Machine-learning estimates, not calculations

[ML-predicted HSE06] beta-Ga2O3, iron substitutional on gallium next to an yttrium substitutional on gallium (remark: shallow levels aren't counted): (+/0) charge transition level above the VBM = 0.78 eV
[ML-predicted HSE06] alpha-quartz SiO2 [P3221], P on Si's site next to interstitial H (remark: shallow levels aren't counted): (0/2−) charge transition level above the VBM = 7.21 eV